Machine-learning estimates, not calculations

formula	functional	remark	result
P63/mmc Tm(0001) on I-42d CuInS2(101)	ML-r2SCAN+rVV10	this method failed a lab check: work of separation	ideal work of separation (W_sep) 2.94 J/m²
Pm-3m Ba3SnO(100) on I-4 Cu2ZnGeTe4(001)	ML-r2SCAN+rVV10	this method failed a lab check: work of separation	ideal work of separation (W_sep) 1.93 J/m²
AgMg(110) on Nb-ended Nb2AlC(0001) (211 MAX structure)	ML-r2SCAN+rVV10	this method has passed no lab check, and failed one on pairs that react	separation work 3.29 J/m²
Ti3AlC(100) [Pm-3m]/Ag2SiS3(001) [P21/c]	ML-r2SCAN+rVV10	this method failed a lab check: work of separation	ideal work of separation (W_sep) 1.8 J/m²